Estimates for ideal, clean interfaces

Formula & Functional & Remark & Result \\
\hline
BaF$_2$ (110) [Fm$\bar{3}$m] grown on Mg$_2$Ge (110) [Fm$\bar{3}$m] & ML-r2SCAN+rVV10 & - & work of separation (WoS) 1.08 J m-2 \\
YP (100) [Fm$\bar{3}$m] grown on Ag$_2$F (10$\bar{1}$0) [P$\bar{3}$m1] & ML-r2SCAN+rVV10 & - & work of separation (WoS) 1.79 J m-2 \\
Ni$_3$Sn$_4$ (100) [C2/m] grown on NbRh$_3$ (100) [Pm$\bar{3}$m] & ML-r2SCAN+rVV10 & - & work of separation (WoS) 3.88 J m-2 \\
P63/mmc Hf(0001) on Pm-3m SrHg(100) & ML-r2SCAN+rVV10 & - & work of separation (WoS) 2.44 J m-2 \\
Pnma Cr3C2(001) on P4/mcc NbTe4(110) & ML-r2SCAN+rVV10 & - & work of separation (WoS) 2.25 J m-2 \\
TaN (11$\bar{2}$0) [P$\bar{6}$m2] grown on PtCoO$_2$ (01$\bar{1}$2) [R$\bar{3}$m] & ML-r2SCAN+rVV10 & - & work of separation (WoS) 2.9 J m-2 \\
GdAlO$_3$ (110) [Pnma] grown on K$_2$Pt (111) [Fm$\bar{3}$m] & ML-r2SCAN+rVV10 & - & work of separation (WoS) 1.14 J m-2 \\
Fm-3m Co2MnSn(100) on I4/mmm Ba2ZrO4(001) & ML-r2SCAN+rVV10 & this method failed a lab check: work of separation & work of separation (WoS) 1.51 J m-2 \\
W (100) [Im$\bar{3}$m] grown on NbP (103) [I4$_1$md] & ML-r2SCAN+rVV10 & - & work of separation (WoS) 4.46 J m-2 \\
Pd$_3$Sn (111) [Pm$\bar{3}$m] grown on Ba$_3$P$_2$O$_8$ (0001) [R$\bar{3}$m] & ML-r2SCAN+rVV10 & this method failed a lab check: work of separation & work of separation (WoS) 0.52 J m-2 \\
Os (0001) [P6$_3$/mmc] grown on CaH$_2$ (011) [Pnma] & ML-r2SCAN+rVV10 & this method failed a lab check: work of separation & work of separation (WoS) 2.26 J m-2 \\
Pnma ZrGe(001) on Im-3m Ta(110) & ML-r2SCAN+rVV10 & - & work of separation (WoS) 3.72 J m-2 \\
Ti (0001) [P6$_3$/mmc] grown on Pr$_2$O$_2$Te (103) [I4/mmm] & ML-r2SCAN+rVV10 & this method failed a lab check: work of separation & work of separation (WoS) 2.1 J m-2 \\
Au (100) [Fm$\bar{3}$m] grown on WSi$_2$ (001) [I4/mmm] & ML-r2SCAN+rVV10 & - & work of separation (WoS) 2.81 J m-2 \\
V(110) on CaTiO3(001) (orthorhombic perovskite structure) & ML-r2SCAN+rVV10 & this method failed a lab check: a work of adhesion's change between two substrates & interfacial cleavage energy 2.52 J m-2 \\
Ti$_5$Si$_3$ (10$\bar{1}$0) [P6$_3$/mcm] grown on IrF$_3$ (10$\bar{1}$4) [R$\bar{3}$c] & ML-r2SCAN+rVV10 & this method failed a lab check: work of separation & work of separation (WoS) 5.31 J m-2 \\
P-31c Ti6O(0001) on Cmcm HfSi2(010) & ML-r2SCAN+rVV10 & - & work of separation (WoS) 5.23 J m-2 \\
NbIr$_3$ (111) [Pm$\bar{3}$m] grown on Mo$_5$Si$_3$ (101) [I4/mcm] & ML-r2SCAN+rVV10 & - & work of separation (WoS) 4.96 J m-2 \\
Fd-3m LaNi2(110) on Fd-3m La2Hf2O7(110) & ML-r2SCAN+rVV10 & this method failed a lab check: work of separation & work of separation (WoS) 1.25 J m-2 \\
Fm-3m Rh(111) on Pm-3m MgAg(100) & ML-r2SCAN+rVV10 & - & work of separation (WoS) 3.41 J m-2 \\
film of Bi (0001) on KCl (001) & ML-r2SCAN+rVV10 & this method failed a lab check: a work of adhesion's change between two substrates & interfacial cleavage energy 0.19 J m-2 \\
V$_3$S (110) [I$\bar{4}$2m] grown on TaRu (110) [P4/mmm] & ML-r2SCAN+rVV10 & - & work of separation (WoS) 3.78 J m-2 \\
Im-3m Fe(100) on Fd-3m Si(100) & ML-r2SCAN+rVV10 & this method failed a lab check: work of separation & work of separation (WoS) 4.07 J m-2 \\
film of Cu (001) on Ti-terminated Ti$_5$Si$_3$ (10$\bar{1}$1) & ML-r2SCAN+rVV10 & this method has passed no lab check, and failed one on pairs that react & interfacial cleavage energy 3.3 J m-2 \\